According to ML-r2SCAN, monoclinic Ni7Zr2 (C2/m, #12) has a plasma frequency of 2.98 eV.
According to ML-r2SCAN, hexagonal Ni3Cu12Mn3Ti5Ge (P6_3mc, #186) has a plasma frequency of 1.91 eV.
At the ML-r2SCAN+U+rVV10 level, tetragonal CrCs2I4 (I4/mmm, #139) shows a plasma frequency of 1.42 eV.
At the ML-r2SCAN level, orthorhombic HfPSe (Immm, #71) shows a plasma frequency of 1.38 eV.
According to ML-r2SCAN, monoclinic Ca4VTi5 (C2/c, #15) has a plasma frequency of 1.71 eV.
At the ML-r2SCAN level, trigonal Y30Si19 (P-31m, #162) shows a plasma frequency of 1.32 eV.
According to ML-r2SCAN, tetragonal Th2MnCoC2H2 (P4_2/mnm, #136) has a plasma frequency of 2.13 eV.
According to ML-r2SCAN, Li3La5Sn9O10 (P4/m) has a plasma frequency of 3.56 eV.
According to ML-r2SCAN, tetragonal ZnPd4Au2As3 (P-4m2, #115) has a plasma frequency of 4.46 eV.
At the ML-r2SCAN level, hexagonal Al3FeSc2 (P6_3/mmc, #194) shows a plasma frequency of 2.25 eV.
According to ML-r2SCAN+rVV10, Ca2Ti8FeAs6 (R-3m) has a plasma frequency of 2.11 eV.
According to ML-r2SCAN, Ti18In12Si10Ge5 (P-42m) has a plasma frequency of 2.23 eV.
According to ML-r2SCAN, BaSc2AuZn (Imm2) has a plasma frequency of 2.67 eV.
At the ML-r2SCAN level, hexagonal Pd6Y2Sb3 (P-62m, #189) shows a plasma frequency of 2.79 eV.
At the ML-r2SCAN level, rhombohedral RuY4Ge8 (R-3m, #166) shows a plasma frequency of 2.84 eV.
At the ML-r2SCAN level, orthorhombic In15Ru2La2 (Pbca, #61) shows a plasma frequency of 2.33 eV.